Estimated by a model fitted to DFT

Compound; Method; Remark; Work of separation [J/m²]
Cu(111) deposited on LaInO₃(001) (orthorhombic perovskite type); ML-predicted r2SCAN+rVV10; this method failed a lab check: a work of adhesion's change between two substrates; 1.34